Calculated results with some random noise added

At the approximate DFT-HSE06 level, the Mg–C complex (Mg_Si–C_Si) in 4H-carborundum shows a (-1/-2) CTL below the CBM of 1.8 eV.

According to approximate DFT-HSE06, C on Al's site next to interstitial O in α-Al2O3 (space group R-3c) has a (+2/+1) CTL below the CBM of 6.35 eV.

At the approximate DFT-HSE06 level, the vacancy–Be complex (v_Ga–Be_Ga) in gallium mononitride (remark: Be_Ga–v_Ga(+1) can rearrange into a lower defect; the host may rearrange around Be_Ga–v_Ga(+1); Be_Ga–v_Ga(0) can rearrange into a lower defect; Be_Ga–v_Ga can rearrange into a lower defect) shows a donor ionization energy (+1/0) of 2.91 eV.

At the approximate DFT-HSE06 level, a vacancy of Cd next to a vacancy of Te in zinc-blende CdTe (space group F-43m) shows a (+2/0) CTL below the CBM of 0.83 eV.

At the approximate DFT-HSE06 level, the P–Ga complex (P_Si–Ga_Si) in α-quartz silicon(IV) oxide shows a donor ionization energy (+1/0) of 7.6 eV.

At the approximate DFT-HSE06 level, the H–Pd complex (H_i–Pd_Si) in elemental silicon shows a (0/-1) CTL below the CBM of 0.51 eV.

At the approximate DFT-HSE06 level, the Li–F complex (Li_Ga–F_O) in β-gallium sesquioxide shows a donor ionization energy (+1/0) of 3.04 eV.

According to approximate DFT-HSE06, Mg on the Hf site in m-hafnium(IV) oxide (remark: the host may rearrange around Mg_Hf(+1)) has a donor ionization energy (+1/0) of 5.21 eV.

At the approximate DFT-HSE06 level, the Li–Al complex (Li_Zn–Al_Ga) in indium gallium zinc oxide (space group P2/m) (ordered alloy structure) shows a donor ionization energy (+1/0) of 3.76 eV.

According to approximate DFT-HSE06, F on O's site next to interstitial H in ZrSiO4 (space group I41/amd) has a (0/-1) CTL below the CBM of 0.54 eV.

According to approximate DFT-HSE06, the Si–Al complex (Si_Zr–Al_Zr) in m-zirconium(IV) oxide has a (0/-1) CTL below the CBM of 4.27 eV.